Estimated by a model fitted to DFT

Crystal; Method; Remark; Work of separation per unit area [J/m^2]
Fm-3m Co2MnGa(110) on Fm-3m PbTe(110); ML-estimated r2SCAN+rVV10; this method failed a lab check: work of separation; 1.37
film of ZrGe(001) (Pnma) on Ir(111) (Fm-3m); ML-estimated r2SCAN+rVV10; -; 3.98